Machine-learning estimates, not calculations

compound	theory	remark	work of separation per unit area [J/m2]
hexagonal cadmium selenide (0001)B with a cubic tin telluride (111) overlayer	ML-predicted r2SCAN+rVV10	-	0.78
cubic niobium-germanium(110) with a cubic YPd3(111) overlayer	ML-predicted r2SCAN+rVV10	-	3.44
cubic cesium hexachloroplatinate (111) with an orthorhombic copper germanium telluride (101) overlayer	ML-predicted r2SCAN+rVV10	this method failed a lab check: work of separation	0.39
hexagonal niobium diboride (0001) with a cubic VIr3(100) overlayer	ML-predicted r2SCAN+rVV10	-	6.7
cubic lithium bromide (100) with a cubic copper(111) overlayer	ML-predicted r2SCAN+rVV10	this method failed a lab check: work of separation	0.42
Fm-3m Co2MnAl(111) on Pm-3m NiAl(110)	ML-predicted r2SCAN+rVV10	-	3.69
Pm-3m TiIr3(100) on Pa-3 PtAs2(100)	ML-predicted r2SCAN+rVV10	this method failed a lab check: work of separation	3.51
cubic cadmium selenide (100) with a tetragonal CuMnAs(100) overlayer	ML-predicted r2SCAN+rVV10	this method failed a lab check: work of separation	1.19
Pm-3m Cu3Au(111) on Fd-3m LiGa(111)	ML-predicted r2SCAN+rVV10	-	1.57
cubic strontium chloride (111) with a cubic TmAu(110) overlayer	ML-predicted r2SCAN+rVV10	this method failed a lab check: work of separation	0.57
Fd-3m LaMg2(111) on Fd-3m ZnRh2O4(111)	ML-predicted r2SCAN+rVV10	this method failed a lab check: work of separation	3.91
cubic Ca3BiN(110) with a hexagonal tantalum digermanide (10-10) overlayer	ML-predicted r2SCAN+rVV10	this method failed a lab check: work of separation	2.42